Estimates, from a fitted model

# ML-estimated bandgap [eV]; ML-estimated formation enthalpy [eV/atom]; ML-estimated atomic volume [Å³]; ML-estimated high-frequency dielectric constant
EuSiNO2 is 2.5 -2.7 12.81 4.33
Cd3.8Co0.005Sn0.2GeS6 (space group Cc) is 2.5 -0.66 23.7 5.7
Cs0.97Rb0.03GdZnTe3 is 2.1 -1.3 36.1 6.5
Ni2WSe1.96S0.04O10 is 3.4 -1.3 12.28 3.88
Li2Te0.98S0.02WO6 is 4.1 -2.0 12.30 3.90
RbBe4Al3O9 is 7.3 -3.1 11.03 2.58
Na4SiS4 is 3.7 -1.3 22.1 3.57
K0.6Na0.4LaO2 is 5.2 -2.9 17.39 3.49
Sr2As1.2Tl0.8Se5 is 1.7 -1.1 28.4 6.8
Li2SrGeTe4 is 1.2 -0.9 29.5 6.9
La9S5.4Ta0.6O7.5 is 2.5 -3.3 20.2 5.2
Cd3(SI)2 is 2.6 -0.71 28.9 5.3
Hg3AsSe4Cl is 2.2 -0.32 26.4 7.7
Sm4O2N4F5 is 3.2 -2.9 13.69 3.75
SF3 is 5.6 -1.6 15.69 2.13
Ge2Li8AsO6N is 4.1 -1.9 11.13 3.28